Read every value below as a machine-learned estimate of what the stated method would give, not as a calculation or measurement. Some random noise has been added.

In this work, the best-site segregation energy (interface minus semiconductor interior) for the Cr/Si(001) interface with Ge on the Si sublattice (remark: an idealized interface) at the surrogate r2SCAN level is about 0.0 eV.
Density functional theory with surrogate r2SCAN puts the interfacial segregation energy for an extra Mn atom between lattice sites at the Si(110) face beneath a layer of Ta2B (remark: an idealized interface) at -2.20 eV.
The surrogate HSE06 number for the neutral complex binding energy of Ca on the Si sublattice as a nearest neighbour of the As_O substitutional defect in ZrSiO4 (I41/amd) is 4.89 eV.
Surrogate r2SCAN puts the dopant segregation energy for an interstitial N atom at the buried interface of amorphous TiO2-covered Si(001) (remark: an idealized interface; a learned potential made the glass) at about -1.4 eV.
Surrogate HSE06 puts the binding energy for the 1NN complex of In substituting for Ge with the La_Si substitutional defect in SiGe, ordered as zinc blende (the real alloy is random) (remark: all defects neutral) at about 0.6 eV.
